These calculated values have been blurred a little, so none is exact

{"compound": "4H-carborundum", "space_group": "P63mc, no. 186", "system": "N_i defect", "method": "approximate hybrid DFT (HSE06)", "remark": "N_i can rearrange into a lower defect", "double donor level (+/2+) above E_v [eV]": 0.01}
{"compound": "m-hafnium dioxide", "system": "F_i–N_O center", "method": "approximate hybrid DFT (HSE06)", "remark": "N_O–F_i(0) can rearrange into a lower defect; N_O–F_i can rearrange into a lower defect", "transition level (2-/0) above E_v [eV]": 2.4}
{"compound": "θ-Al2O3", "space_group": "C2/m", "system": "Ga on Al's site next to N on O's site", "method": "approximate hybrid DFT (HSE06)", "transition level (+/3+) above E_v [eV]": -0.42}
{"compound": "monoclinic zirconium oxide", "space_group": "P21/c, no. 14", "system": "F_O–Cl_O center", "method": "approximate hybrid DFT (HSE06)", "transition level (2-/0) above E_v [eV]": 4.9}